Estimates, from a fitted model

Columns: ML-estimated bandgap [eV]; ML-estimated bulk modulus [GPa]; ML-estimated Debye temperature [kelvins]
ZrO0.7Se1.3, 1.70, 77, 287
Ba1 O11 Sb2 V2 (No. 8), 2.36, 58, 366
In₀.₉Sb₁.₁Se₀.₃, 0.45, 42.0, 183
Ag₂.₆ClCrK₀.₄O₄, 1.85, 42.0, 204
La2 Mn4 O11, 1.67, 139, 462
Cu₂.₀₆Zn₁.₀₂Ge₀.₅₇Si₀.₄₁Se₂S₂, 2.00, 78, 296
Au1 Rb1 S3 Sn1, 2.36, 17.2, 144
C50.96P0.04H33Cl3O4S4, 1.78, 11.9, 260